Pr3Er3Ge2As2S16 (space group P-4m2) by ML-r²SCAN => effective mass of a hole (m*_h) 2.0 m_0
Na3Ag3CdCl8 (sodium silver cadmium chloride) (space group R-3m) by ML-r²SCAN => effective mass of a hole (m*_h) 3 m_0
CsH2AsO4 (CDA) (space group P21/c) by ML-r²SCAN => effective mass of a hole (m*_h) 20 m_0
CaSeO3 (calcium selenite) (space group R3) by ML-r²SCAN => effective mass of a hole (m*_h) 4 m_0
BiInSe3 (space group I41/amd) by ML-r2SCAN+rVV10, without spin-orbit coupling, averaged at 300 K, over all directions => direction-averaged hole mass 0.9 m_0
Zn3Na2SiAs4 (space group P1) by ML-r2SCAN+rVV10 => effective mass of a hole (m*_h) 0.5 m_0
K2CdH10C7N2O (space group C2/c) by ML-r2SCAN+rVV10 => effective mass of a hole (m*_h) 4 m_0
TlCuHgSnSe4 (space group I-4) by ML-HSE06 + spin-orbit coupling => effective mass of a hole (m*_h) 0.7 m_0